Calculated results with some random noise added

Within approximate HSE06, diffusion of interstitial boron in hexagonal SiC (P6_3mc) (4H, q = +3) is found to have a 2D migration barrier in the (0 0 1) plane of 1.75 eV.
Within approximate HSE06, the gallium vacancy neighboring gallium-site aluminum (V_Ga–Al_Ga) in beta-Ga2O3 (C2/m) (remark: Al_Ga–v_Ga can rearrange into a lower defect; v_Ga can rearrange into a lower defect) is found to have an E_b (Al_Ga[0] + V_Ga[-] -> (Al_Ga–V_Ga)[-], > 0 is attractive) of -0.19 eV.
Within approximate HSE06, hafnium-site titanium neighboring oxygen-site fluorine (Ti_Hf–F_O) in tetragonal HfSiO4 (I4_1/amd) is found to have a (0/+) level relative to the valence band maximum of 3.46 eV.
Within approximate r2SCAN, diffusion of interstitial chromium in tetragonal TiO2 (titanium oxide) (P4_2/mnm) (rutile, q = +3, unpaired electrons: 3) (remark: By the program's test, r2SCAN's top is a crossing of two electronic states, and not a smooth saddle) is found to have a migration energy barrier along the [0 0 1] direction of 1.58 eV.
Within approximate HSE06, C on O's site next to Cl on O's site in monoclinic ZrO2 (P21/c) (remark: a level of C_O–Cl_O may be missing) is found to have a (3+/4+) level relative to the valence band maximum of 2.21 eV.
Aluminum-site zinc neighboring aluminum-site zinc (Zn_Al–Zn_Al) in α-Al2O3 (R-3c) was studied in approximate HSE06, where its acceptor ionization energy (-/0) equals 0.94 eV.
Hafnium-site tantalum neighboring hafnium-site gallium (Ta_Hf–Ga_Hf) in monoclinic ordered Hf0.5Zr0.5O2 (Pc) (ordered alloy) was studied in approximate HSE06 (remark: some electrons of Ga_Hf–Ta_Hf(-4) may be the host's own; the host may rearrange around Ga_Hf–Ta_Hf(-4)), where its (4-/2-) level relative to the valence band maximum equals 4.51 eV.
Within approximate HSE06, Mo on W's site next to N on Se's site in 2H-WSe2 (P63/mmc) is found to have an E_b (Mo_W[0] + N_Se[0] -> (Mo_W–N_Se)[0], > 0 is attractive) of -0.21 eV.